Formula & Symmetry & Theory & Single-crystal elastic constant C12 [GPa] \\
\hline
Nb5Fe & Cmmm & ML-r²SCAN & 132 \\